According to ML-r²SCAN, V3CrCu3Mo5 [Cmmm] has an estimated E_gap of 0.0 eV.
At the ML-r²SCAN level, Yb2Sc3Sn2W2O16 [P3m1] shows an estimated E_gap of 0.0 eV.
At the ML-r²SCAN level, triclinic FeZnC [P-1] shows an estimated E_gap of 0.0 eV.
At the ML-r2SCAN+rVV10 level, trigonal BaLa2SiS2 [P-3m1] shows an estimated E_gap of 0.0 eV.